Output of a DFT surrogate for known or invented materials (not first-principles results).

compound  space group  system  theory  ionization potential (IP) [eV]
Fe3InO6  Pc  (11-1) surface  ML-r²SCAN  5.80
CsAlAs2Se5  P3  (01-11) surface  ML-r²SCAN  5.03
SnCu$_{2}$Ag$_{2}$S$_{4}$  Fmm2, #42  (110) surface plane  ML-r²SCAN  5.43
NaAlSe2  Pna21  (201) surface  ML-r²SCAN  5.45
Sr$_{2}$GeO$_{4}$  Fddd, #70  (001) surface plane  ML-r²SCAN  5.96
Ga$_{2}$ZnGeAs$_{4}$  Cmc2$_{1}$, #36  (021) surface plane  ML-r²SCAN  5.04
Ca$_{2}$BAsN$_{4}$  I$\bar{4}$, #82  (103) surface plane  ML-r²SCAN  4.03
Rb$_{4}$GeS$_{4}$  I$\bar{4}$, #82  (110) surface plane  ML-r²SCAN  3.89
Ta$_{2}$Ti$_{2}$Pb$_{4}$Se$_{13}$  C222$_{1}$, #20  (100) surface plane  ML-r²SCAN  5.41
HgLi$_{2}$O$_{2}$  I4/mmm, #139  (110) surface plane  ML-r²SCAN+D4  5.53
Ga$_{3}$Si$_{2}$C$_{2}$N$_{3}$  R3m, #160  (11$\bar{2}$0) surface plane  ML-r²SCAN  5.22
CdPb$_{2}$I$_{6}$  P$\bar{3}$1m, #162  (2$\bar{1}$$\bar{1}$1) surface plane  ML-r²SCAN+rVV10  6.36